Ga4Ni7Sn2Pd7 [P-6] was studied in ML-r2SCAN meta-GGA, where its highest plasma frequency equals 4.14 eV. Within ML-r2SCAN meta-GGA, Ca4Al3Si3Ni2Ag [I4/m] is found to have a highest plasma frequency of 3.72 eV. Within ML-r2SCAN meta-GGA, CaMnGe5 [P4/mmm] is found to have a highest plasma frequency of 4.33 eV. Within ML-r2SCAN meta-GGA, InGa5NiRh5 [P63/mmc] is found to have a highest plasma frequency of 4.81 eV.